The numbers that follow are not calculations or measurements: all are machine-learned estimates of what the specified method would give. Some random noise has been added.

[ML-r2SCAN+rVV10] The separation energy per unit area (after relaxation, impurity kept on the side that minimizes the energy) for a film of CuPd(110) on RuO2(100) (rutile type) with a sheet density of 1.3e15 C atoms per cm² at the interface (remark: this method has passed no lab check, and failed one on pairs that react) is 0.9 J m⁻².
For reference, the ML-r2SCAN relaxed adhesion energy (work per area to split the interface, minimized over which surface keeps the impurity) for K(110)/Hf-ended HfB2(0001) (aluminium diboride type) with F at a dose of 1.1e15 cm^-2 between film and substrate (remark: not checked against measurements) is about 0.4 J m⁻².
For a system consisting of Mo(110) deposited over C at 3/4 monolayer coverage on LaScO3(001) (orthorhombic perovskite type) (remark: not checked against measurements), the ML-r2SCAN work of separation (relaxed, with the impurity staying on whichever surface gives the lower energy) is about 0.7 J m⁻².
Applied to a layer of Pt(111) on a substrate of SiO2(101) (α-cristobalite structure) with F at 3/4 monolayer coverage sandwiched between them (remark: this method failed a lab check: a work of adhesion's change between two substrates), ML-r2SCAN+rVV10 gives the relaxed work of adhesion as about 0.53 J m⁻².
Checked the ML-r2SCAN relaxed separation work for NiAl(110) on B-ended ZrB2(0001) (aluminium diboride type) with 8.1 atoms/nm² of Al where the two meet (remark: not checked against measurements) and got about 2.34 J m⁻².
For the relaxed separation work (lower of the values for leaving the impurity on the film or on the substrate) of the Au(111)/Nb-ended NbB2(0001) (aluminium diboride type) interface with F at a coverage of 0.62 ML (remark: not checked against measurements), ML-r2SCAN yields 0.72 J m⁻².
For a system consisting of the Bi(0001)/Ta-ended TaB2(0001) (aluminium diboride type) interface with C at an areal density of 13.7 nm^-2 (remark: this method has passed no lab check, and failed one on pairs that react), the ML-r2SCAN+rVV10 interfacial work of separation is about 0.6 J m⁻².
Here the interfacial work of separation (both surfaces relaxed, impurity retained by the one that binds it more strongly) for the interface between Pt(111) and YF3(010) (β-YF3 type) containing O at a coverage of 3/4 ML (remark: not checked against measurements) is given by ML-r2SCAN as 0.27 J m⁻².
Property: relaxed work of separation; system: a film of Au(111) on La2O3(0001) (A-type sesquioxide type) with Cl at a dose of 1.3e15 cm^-2 at the interface (remark: not checked against measurements); ML-r2SCAN value: 0.9 J m⁻².
The short answer is that the ML-r2SCAN+rVV10 interfacial work of separation for the Pt(111)/Ga2O3(100) (β-gallia structure) junction incorporating N impurities at 4.7e14 cm⁻² (remark: this method failed a lab check: a work of adhesion's change between two substrates) is 0.3 J m⁻².
